Learned estimates of DFT results for materials that may not exist (not calculations).

With ML-DFT-r2SCAN, we obtain for Na2NiF4 in Ama2 (remark: without LO-TO splitting) a highest Γ-point phonon frequency of 484 cm⁻¹.